# Surrogate-model predictions for possibly hypothetical materials

CaAlSiO4F (C2/c), Zr on Al's site by ML-DD-RSH-CAM (remark: further charges may be stable) -> E(0/−1) - E_VBM 8.5 eV